Estimated by a model fitted to DFT

{"formula": "Ce (001)/S-terminated 211 MAX-type Ti2SC (0001) stack", "xc": "ML-r2SCAN+rVV10", "remark": "this method has passed no lab check, and failed one on pairs that react", "work of interfacial separation per unit area [J m⁻²]": 3.2}
{"formula": "Pmmn RuB2(001) on I4/mmm HfH2(112)", "xc": "ML-r2SCAN+rVV10", "interface separation energy [J m⁻²]": 3.3}
{"formula": "LaPd3 (110) (Pm-3m)/Pd3S (001) (Cmcm)", "xc": "ML-r2SCAN+rVV10", "interface separation energy [J m⁻²]": 3.1}
{"formula": "Sn(100) on MgF2(101) (rutile structure)", "xc": "ML-r2SCAN+rVV10", "remark": "this method failed a lab check: a work of adhesion's change between two substrates", "work of interfacial separation per unit area [J m⁻²]": 0.3}
{"formula": "LiTl (111) (Pm-3m)/Sc3InN (111) (Pm-3m)", "xc": "ML-r2SCAN+rVV10", "interface separation energy [J m⁻²]": 1.8}
{"formula": "SrZrO3 (100) (Pm-3m)/Ba2PbO4 (001) (I4/mmm)", "xc": "ML-r2SCAN+rVV10", "interface separation energy [J m⁻²]": 2.6}
{"formula": "BaMg2As2 (0001) (P-3m1)/CaTe (100) (Fm-3m)", "xc": "ML-r2SCAN+rVV10", "interface separation energy [J m⁻²]": 0.5}
{"formula": "LaAlO3 (110) (Pm-3m)/Ca2GeO4 (010) (Pnma)", "xc": "ML-r2SCAN+rVV10", "interface separation energy [J m⁻²]": 1.6}
{"formula": "Nb2Se3 (10-1) (P21/m)/Sm2O2Te (103) (I4/mmm)", "xc": "ML-r2SCAN+rVV10", "remark": "this method failed a lab check: work of separation", "interface separation energy [J m⁻²]": 0.7}
{"formula": "ZrN (100) (Fm-3m)/TiSb2 (101) (I4/mcm)", "xc": "ML-r2SCAN+rVV10", "interface separation energy [J m⁻²]": 1.7}
{"formula": "Cr5B3 (001) (I4/mcm)/NbP (001) (I41md)", "xc": "ML-r2SCAN+rVV10", "interface separation energy [J m⁻²]": 5.2}
{"formula": "MgAu (110) (Pm-3m)/GeSe (100) (Pnma)", "xc": "ML-r2SCAN+rVV10", "remark": "this method failed a lab check: work of separation", "interface separation energy [J m⁻²]": 0.9}